Surrogate-model predictions

wurtzite gallium nitride (P6<sub>3</sub>mc), Mg–W complex (Mg<sub>Ga</sub>–W<sub>Ga</sub>) / surrogate hybrid DFT (HSE06) / binding energy (positive if they attract) (Fermi level at the valence band's top) 1.23 eV
α-Al2O3 (R-3c), Cl on O's site next to interstitial Li / estimated hybrid DFT (HSE06) / binding energy (positive if they attract) (Cl_O(+1) + Li_i(+1) → Cl_O–Li_i(+2)) -0.19 eV
zincite (zinc oxide), N–Si complex (N<sub>O</sub>–Si<sub>O</sub>) / ML-estimated hybrid DFT (HSE06) / binding energy (positive if they attract) (N_O(+1) + Si_O(+2) → N_O–Si_O(+3)) 2.99 eV
4H-silicon carbide, Sn–Ti complex (Sn<sub>Si</sub>–Ti<sub>C</sub>) / ML-hybrid DFT (HSE06) / binding energy (positive if they attract) (between neutral defects) 0.05 eV